Task: estimate the ML-HSE06, on the structure from r2SCAN+U result for TaNbCo2O8 (P2_1/m).
Answer: high-frequency dielectric constant 6.0

Task: estimate the ML-r2SCAN+U and HSE06 result for HfTeMoO8 (P-1).
Answer: high-frequency dielectric constant 4.0

Task: estimate the ML-DFT (r2SCAN) result for NbAlMoIO9 (P-1).
Answer: ε∞ (r2SCAN) 5.1

Task: estimate the ML-r2SCAN+U and HSE06 result for CaCr2In3O8 (I4/mmm).
Answer: high-frequency dielectric constant 4.4

Q: What does ML-hybrid DFT (HSE06) give for BaCu2GeTe4 (P3_121)?
A: The high-frequency dielectric constant is 10.

Task: estimate the ML-DFT (r2SCAN) result for Na2LiMg2NpS6 (P2/m).
Answer: ε∞ (r2SCAN) 5.5

Q: What does ML-hybrid DFT (HSE06) give for aluminum telluride (Al2Te3) (Cmc2_1)?
A: The high-frequency dielectric constant is 7.0.

Task: estimate the ML-r2SCAN+U and HSE06 result for Mn(LaO)2(AsO4)2 (Fdd2).
Answer: high-frequency dielectric constant 3.6

Q: What does ML-DFT (r2SCAN) give for FrZnF3 (Pm-3m)?
A: The high-frequency dielectric constant is 2.7.

Q: What does ML-DFT (r2SCAN) give for CdZn4Se5 (P3m1)?
A: The ε∞ (r2SCAN) is 6.3.

Q: What does ML-DFT (r2SCAN) give for NaZnBTe3 (Pmn2_1)?
A: The high-frequency dielectric constant is 6.3.

Q: What does ML-DFT (r2SCAN) give for CuGa5Te8 (P-42m)?
A: The ε∞ (r2SCAN) is 11.

Q: What does ML-hybrid DFT (HSE06) give for Sr7ZnNi8Sn7F46 (P312)?
A: The high-frequency dielectric constant is 2.5.

Task: estimate the ML-DFT (r2SCAN) result for Fr2KSb (P6_3/mmc).
Answer: ε∞ (r2SCAN) 6.9

Task: estimate the ML-hybrid DFT (HSE06) result for Ca8P5F (I-4).
Answer: high-frequency dielectric constant 6.9

Task: estimate the ML-hybrid DFT (HSE06) result for HgAl2S4 (Pc).
Answer: high-frequency dielectric constant 5.0